Surrogate-model predictions

tetragonal Ba$_{3}$In$_{2}$O$_{6}$(001)/InSe(0001) [P-6m2] interface by surrogate r2SCAN+rVV10 → W$_{sep}$ 0.3 J m-2
Cmcm YGe(001) on P4/mmm MnPt(001) by surrogate r2SCAN+rVV10 → W$_{sep}$ 2.68 J m-2
P63mc MoN(11-20) on Pm-3m CoAl(110) by surrogate r2SCAN+rVV10 → W$_{sep}$ 3.3 J m-2
P-3m1 Cs2PtC2(11-20) on P21 Te2O5(001) by surrogate r2SCAN+rVV10 → W$_{sep}$ 1.18 J m-2
P63/m Si3N4(11-20) on C2/m As2Te3(201) by surrogate r2SCAN+rVV10 → W$_{sep}$ 0.95 J m-2
hexagonal Ta$_{5}$N$_{6}$(0001)/cubic Sc$_{3}$InN(100) interface by surrogate r2SCAN+rVV10 → W$_{sep}$ 2.19 J m-2
cubic Yb(110)/orthorhombic Co$_{2}$Si(100) interface by surrogate r2SCAN+rVV10 → W$_{sep}$ 3.03 J m-2
NiAs-type RhTe(10-10)/hexagonal Ta$_{2}$AlC(0001) interface by surrogate r2SCAN+rVV10 → W$_{sep}$ 3.75 J m-2
Al(001) bonded to Ta-terminated CuAl2-structured Ta$_{2}$B(001) by surrogate r2SCAN+rVV10 (remark: this method has passed no lab check, and failed one on pairs that react) → W$_{sep}$ 3.73 J m-2
α-Pa(110)/cubic BAs(110) interface by surrogate r2SCAN+rVV10 (remark: this method failed a lab check: work of separation) → W$_{sep}$ 3.2 J m-2
P63/mmc Pt2Si3(0001) on R-3m Ba2NF(01-12) by surrogate r2SCAN+rVV10 (remark: this method failed a lab check: work of separation) → W$_{sep}$ 0.91 J m-2
trigonal Sc$_{2}$C(10-10)/orthorhombic BaPdS$_{2}$(010) interface by surrogate r2SCAN+rVV10 (remark: this method failed a lab check: work of separation) → W$_{sep}$ 2.01 J m-2
Im-3m W(111) on I41/amd MoB(001) by surrogate r2SCAN+rVV10 → W$_{sep}$ 4.74 J m-2
rhombohedral LaCuO$_{3}$(11-20)/orthorhombic ScGe(111) interface by surrogate r2SCAN+rVV10 → W$_{sep}$ 3.76 J m-2
cubic LaPt$_{2}$(111)/fcc Pd(100) interface by surrogate r2SCAN+rVV10 → W$_{sep}$ 3.95 J m-2
fcc Ag(100)/tetragonal AgGaSe$_{2}$(110) interface by surrogate r2SCAN+rVV10 (remark: this method failed a lab check: work of separation) → W$_{sep}$ 1.03 J m-2
F-43m InP(111)A on Fm-3m Be2C(111) by surrogate r2SCAN+rVV10 → W$_{sep}$ 0.59 J m-2
cubic Cu$_{3}$Au(100)/CsCl-type TbZn(110) interface by surrogate r2SCAN+rVV10 → W$_{sep}$ 2.88 J m-2
CuZn(110) bonded to S-terminated 211 MAX-structured Ti$_{2}$SC(0001) by surrogate r2SCAN+rVV10 (remark: this method has passed no lab check, and failed one on pairs that react) → W$_{sep}$ 1.4 J m-2
tetragonal ZrH$_{2}$(101)/B2 TiRe(110) interface by surrogate r2SCAN+rVV10 → W$_{sep}$ 3.51 J m-2
C15 ScNi$_{2}$(100)/η′-Cu$_{6}$Sn$_{5}$(100) interface by surrogate r2SCAN+rVV10 → W$_{sep}$ 2.95 J m-2
hexagonal Ru(10-10)/hexagonal Hf$_{2}$S(0001) interface by surrogate r2SCAN+rVV10 → W$_{sep}$ 5.5 J m-2
double perovskite Ca$_{3}$WO$_{6}$(010)/tetragonal CdZnTe$_{2}$(100) [zincblende (110)] interface by surrogate r2SCAN+rVV10 → W$_{sep}$ 0.52 J m-2
cubic Fe$_{4}$N(100)/trigonal CdAs$_{2}$O$_{6}$(10-10) interface by surrogate r2SCAN+rVV10 (remark: this method failed a lab check: work of separation) → W$_{sep}$ 4.06 J m-2
β-W(100)/tetragonal TaO$_{2}$(100) interface by surrogate r2SCAN+rVV10 → W$_{sep}$ 2.69 J m-2
tetragonal Nb$_{5}$Si$_{3}$(101)/α-CdP$_{2}$(100) interface by surrogate r2SCAN+rVV10 (remark: this method failed a lab check: work of separation) → W$_{sep}$ 2.19 J m-2
C2/m TaSb2(20-1) on P3121 Te(10-10) by surrogate r2SCAN+rVV10 (remark: this method failed a lab check: work of separation) → W$_{sep}$ 0.52 J m-2
rock-salt MgO(100)/tetragonal SrHBr(001) interface by surrogate r2SCAN+rVV10 → W$_{sep}$ 0.27 J m-2
P4/nmm Ta2Se(001) on Fm-3m Al(110) by surrogate r2SCAN+rVV10 → W$_{sep}$ 0.53 J m-2
Pd(111) bonded to TiSi-terminated Mn5Si3-structured Ti$_{5}$Si$_{3}$(10−11) by surrogate r2SCAN+rVV10 (remark: this method has passed no lab check, and failed one on pairs that react) → W$_{sep}$ 4.54 J m-2
MAX-phase Ti$_{2}$GaN(0001)/corundum-type Mg$_{4}$Nb$_{2}$O$_{9}$(0001) interface by surrogate r2SCAN+rVV10 (remark: this method failed a lab check: work of separation) → W$_{sep}$ 3.04 J m-2
rhombohedral HgIn(10-14)/orthorhombic KCuO$_{2}$(110) interface by surrogate r2SCAN+rVV10 (remark: this method failed a lab check: work of separation) → W$_{sep}$ 0.82 J m-2